Estimates, from a fitted model

# ML-estimated enthalpy of formation [eV/atom]; ML-estimated Debye temperature [K]; ML-estimated T_m [K]; ML-estimated Young's modulus [GPa]; ML-estimated shear modulus [GPa]
tetragonal SnGeS<sub>4</sub> (No. 141) -0.46 218 1007 32.1 13.1
NbY<sub>6</sub>O<sub>12</sub> -3.74 511 2400 198 75
silver hydride 0.19 233 696 52 19.0
CsSr2V3O10 -2.76 301 1273 56 21.4
monoclinic MnSc (No. 13) -0.16 375 1474 104 42.2
MgBi (Fm-3m) -0.28 150 752 38.6 15.1
cubic TbCsRb<sub>2</sub>Cl<sub>6</sub> (No. 225) -2.44 156 1122 20.1 7.8
Ru<sub>2</sub>Sr<sub>5</sub> 0.04 165 968 26.9 10.3